Properties predicted by machine learning for possibly hypothetical materials (not first-principles results)

At the ML-r²SCAN level, WGdSr5O7 (P-6m2) shows a density of 6.54 g/cm³.

At the ML-r²SCAN level, amorphous PtCuTiCa alloy (atomic ratio Pt:Cu:Ti:Ca = 54:21:13:12) (remark: a learned potential made the glass) shows a mean bond length of 2.771 Å.